Surrogate-model predictions for known or invented materials:

Formula; Theory; Remark; Electron barrier [eV]
Au2Bi/diamond (110) Schottky contact; ML-r2SCAN with HSE06 band edges; this method failed a lab check; 3.89
YNi/H-terminated diamond (111) Schottky contact; ML-r2SCAN with HSE06 band edges; this method failed a lab check; 3.34
YGa2/Ga2AsP (001) Schottky contact; ML-r2SCAN with HSE06 band edges; this method failed a lab check; 0.86
TiCo3/SiGe (100) Schottky contact; ML-r2SCAN with HSE06 band edges; this method failed a lab check; 0.60
VPd2/3C-SiC (110) Schottky contact; ML-r2SCAN with HSE06 band edges; this method failed a lab check; 0.59
TiTe/ZnSe (001) Schottky contact; ML-r2SCAN with HSE06 band edges; this method failed a lab check; 0.87
Hf4CuSi4/diamond (100) Schottky contact; ML-r2SCAN with HSE06 band edges; this method failed a lab check; 3.92
Mo2S3/O-terminated diamond (111) Schottky contact; ML-r2SCAN with HSE06 band edges; this method failed a lab check; 3.45
Ti3AlC2/AlN (000-1) Schottky contact; ML-r2SCAN with HSE06 band edges; this method failed a lab check; 0.48
NbN on CdTe(110); ML-r2SCAN with HSE06 band edges; this method failed a lab check; 0.25
ErPt2/InGaAs2 (110) Schottky contact; ML-r2SCAN with HSE06 band edges; "this method failed a lab check; 4f levels left out"; -0.11
Ca5Si3/6H-SiC (000-1) Schottky contact; ML-r2SCAN with HSE06 band edges; this method failed a lab check; 2.15
WRh3/4H-SiC (000-1) Schottky contact; ML-r2SCAN with HSE06 band edges; this method failed a lab check; 1.19
Zr3Ir on AlN(000-1); ML-r2SCAN with HSE06 band edges; this method failed a lab check; 1.54
IrSn on 6H-SiC(000-1); ML-r2SCAN with HSE06 band edges; this method failed a lab check; 1.16
Ag3Sn/AlGaN2 (000-1) Schottky contact; ML-r2SCAN with HSE06 band edges; this method failed a lab check; 2.84